Neural-network predictions for materials that may not exist

ML-r2SCAN+U run on CrNi(SO4)F in C2/c, monoclinic, (1 0 0) facet finished: ionization potential = 6.53 eV
ML-r2SCAN run on Sr2ZnP2 in I4/mmm, tetragonal, (2 1 1) facet finished: ionization potential = 3.30 eV
ML-r2SCAN+D4 run on Na2BrCl in R-3m, rhombohedral, (10-11) facet finished: ionization potential = 6.56 eV
ML-r2SCAN run on CsLi(NH2)2 in P6222, (11-20) surface finished: ionization potential = 3.38 eV
ML-r2SCAN+U+rVV10 run on Cu3AsO4 in Pmn21, orthorhombic, (1 1 0) facet finished: ionization potential = 5.38 eV
ML-LDA run on indium monoantimonide (InSb) in F-43m, cubic, (1 1 0) facet finished: ionization potential = 4.70 eV
ML-r2SCAN run on SrY2Al8C8 in P2/m, (001) surface finished: ionization potential = 1.55 eV
ML-r2SCAN run on Sr3GaSb3 in Cmce, (001) surface finished: ionization potential = 3.66 eV